Q: What does ML-r²SCAN give for Ca₃Ti on top of a-HfO₂, with 4.5 O/nm² at the interface (remark: a learned potential made the glass)?
A: The unrelaxed work of separation is 3.26 J/m².

Task: estimate the ML-DD-RSH-CAM result for N on Te's site in Cu2BeSiTe4 (Pmn21) (remark: further charges may be stable).
Answer: transition level ε(0/1-) measured from the VBM 0.01 eV

Task: estimate the ML-r2SCAN+U result for Co₃Al₂Ca₄O₁₂ (No. 64).
Answer: hole effective mass mh* 5.1 mₑ

Task: estimate the ML-r2SCAN+rVV10 with HSE06 band edges result for I41/amd Sn(100) on Immm Na2PtO2(001), fit 2 (remark: this method failed a lab check).
Answer: Schottky barrier height for electrons 2.14 eV

Task: estimate the ML-r²SCAN result for ZnGeSO₆ (No. 149).
Answer: r2SCAN electronic dielectric constant 3.64

Q: What does ML-r²SCAN give for amorphous Pt58Pb42 oxide (remark: a learned potential made the glass)?
A: The static dielectric constant ε0 is 16.9.

Q: What does ML-r2SCAN with HSE06 band edges give for C on N's site in Si2ON2 (Cmc21) (remark: further charges may be stable)?
A: The transition level ε(0/1-) measured from the VBM is 2.73 eV.

Task: estimate the ML-r2SCAN+rVV10 with HSE06 band edges result for cubic NaBr (100) on α-B₆O (011̄2).
Answer: band offset VBM(NaBr) − VBM(B₆O) -2.51 eV

Task: estimate the ML-r2SCAN with HSE06 band edges result for a film of Pt₇Cu on ZnO (101̄0) (remark: this method failed a lab check).
Answer: Schottky barrier height for electrons 0.55 eV

Task: estimate the ML-r2SCAN+rVV10 result for LuTe₃ (2L) (remark: this method failed a lab check).
Answer: interfacial work of separation 0.391 J/m²

Q: What does ML-HSE give for Al3SiGaC4 (R3m)?
A: The estimated energy band gap is 1.84 eV.

Task: estimate the ML-r²SCAN result for a neutral Ge vacancy in Zr2Ge3Si (C2221) (Ge-rich).
Answer: defect formation enthalpy ΔHf 1.59 eV